Estimates for ideal, clean interfaces

a film of TiSi2(010) (Cmcm) on cubic ScB12(110) was studied in ML-r²SCAN+rVV10, where its work of separation equals 3.9 J/m². Within ML-r²SCAN+rVV10, a film of WC-type ZrTe(10-10) on cubic ZnTe(100) (remark: this method failed a lab check: work of separation) is found to have a work of separation of 0.3 J/m². Within ML-r²SCAN+rVV10, a film of cubic NaBr(100) on tetragonal TeO2(101) is found to have a work of separation of 0.4 J/m². Within ML-r²SCAN+rVV10, a film of tetragonal ZrSiS(001) on trigonal Se(10-10) (remark: this method failed a lab check: work of separation) is found to have a work of separation of 0.2 J/m².